{"formula": "TeCl", "sg": "P1", "xc": "ML-HSE", "estimated band-gap energy [eV]": 1.75}
{"formula": "Ca4Zr3TiO12", "sg": "P4", "xc": "ML-HSE", "estimated band-gap energy [eV]": 4.84}
{"formula": "Tl2Fe2OF6", "sg": "Cmc21", "xc": "ML-HSE", "estimated band-gap energy [eV]": 3.53}
{"formula": "Zr4TiNb3C4S4", "sg": "P-6m2", "xc": "ML-HSE", "estimated band-gap energy [eV]": 0.00}
{"formula": "Ca2Cd3ZnO6", "sg": "C2/m", "xc": "ML-GW (G0W0 from HSE06)", "estimated band-gap energy [eV]": 3.22}
{"formula": "HfAsN2O9", "sg": "Pmm2", "xc": "ML-HSE", "estimated band-gap energy [eV]": 3.73}
{"formula": "Ag2ZnCoS3", "sg": "P63/mmc", "xc": "ML-HSE", "estimated band-gap energy [eV]": 1.39}
{"formula": "Ga9Sb7Se9", "sg": "P3", "xc": "ML-G0W0 with spin-orbit coupling", "estimated band-gap energy [eV]": 1.38}
{"formula": "CsLiMnCl6", "sg": "P312", "xc": "ML-HSE", "estimated band-gap energy [eV]": 2.35}
{"formula": "RaSrSnO4", "sg": "Cmcm", "xc": "ML-HSE", "estimated band-gap energy [eV]": 3.99}
{"formula": "BaMg3Se4", "sg": "P213", "xc": "ML-HSE", "estimated band-gap energy [eV]": 3.36}
{"formula": "La2AtBr5", "sg": "Pm", "xc": "ML-HSE", "estimated band-gap energy [eV]": 3.85}
{"formula": "K12La4NO7", "sg": "Cmcm", "xc": "ML-HSE", "estimated band-gap energy [eV]": 0.00}
{"formula": "ZnAl3SnP5", "sg": "P1", "xc": "ML-HSE06 with spin-orbit coupling", "estimated band-gap energy [eV]": 2.12}
{"formula": "Ti4CuBi2", "sg": "I4/mcm", "xc": "ML-HSE", "estimated band-gap energy [eV]": 0.00}
{"formula": "BaRh4As2", "sg": "P42/mnm", "xc": "ML-HSE", "estimated band-gap energy [eV]": 0.00}
{"formula": "MnCu2Si3Pt2S6", "sg": "I-42m", "xc": "ML-HSE", "estimated band-gap energy [eV]": 1.55}
{"formula": "V6Cr4Te5", "sg": "P63/mmc", "xc": "ML-HSE", "estimated band-gap energy [eV]": 0.00}
{"formula": "Al13Sb13H36N2O2", "sg": "C2/c", "xc": "ML-HSE", "estimated band-gap energy [eV]": 1.97}
{"formula": "GdNd2O4At", "sg": "P4/mmm", "xc": "ML-HSE", "remark": "4f levels left out", "estimated band-gap energy [eV]": 3.51}
{"formula": "Tl4BaTe7", "sg": "Pmn21", "xc": "ML-HSE", "estimated band-gap energy [eV]": 0.73}
{"formula": "FrOsCl6", "sg": "C2/c", "xc": "ML-HSE", "estimated band-gap energy [eV]": 2.25}
{"formula": "BaSc2Si3O10", "sg": "P21/m", "xc": "ML-HSE", "estimated band-gap energy [eV]": 6.91}
{"formula": "potassium diiodoargentate(I)", "sg": "P42/m", "xc": "ML-HSE", "estimated band-gap energy [eV]": 3.63}